{"compound": "Ni(OH)2 (2L)", "method": "ML-r²SCAN+rVV10", "remark": "this method failed a lab check", "interlayer separation energy [J m⁻²]": 0.643}
{"compound": "KNaV2Mo2O12", "space_group": "P1", "method": "ML-r2SCAN", "remark": "without LO-TO splitting", "maximum zone-center phonon frequency (no LO-TO splitting) [1/cm]": 1011}